These calculated values have been blurred a little, so none is exact

## monoclinic hafnium dioxide [P21/c], C(O)-Nb(Hf) complex
approximate HSE06 results
remark: C_O–Nb_Hf(+7) may not be converged; the host may rearrange around C_O(+6); C_O(+6) may not be converged
complex binding energy for (C(O)-Nb(Hf))[+7] from C(O)[+6] + Nb(Hf)[+1] (positive = bound): -1.5 eV

## 2H-molybdenum(IV) sulfide [P63/mmc], N(S)-W(Mo) complex
approximate HSE06 results
complex binding energy for (N(S)-W(Mo))[0] from N(S)[0] + W(Mo)[0] (positive = bound): -0.39 eV

## wurtzite gallium(III) nitride, B(Ga)-In(Ga) complex
approximate HSE06 results
complex binding energy for (B(Ga)-In(Ga))[0] from B(Ga)[0] + In(Ga)[0] (positive = bound): 0.02 eV

## β-trisilicon tetranitride, O(i)-O(i) complex
approximate HSE06 results
remark: O_i–O_i can rearrange into a lower defect
complex binding energy for (O(i)-O(i))[0] from O(i)[0] + O(i)[0] (positive = bound): 1.46 eV